formula & method & remark & static k value \\
\hline
non-crystalline lead strontium scandium oxide (Sr/(Pb+Sr+Sc) = 0.37, Sc/(Pb+Sr+Sc) = 0.02) & ML-r²SCAN & a learned potential made the glass & 16 \\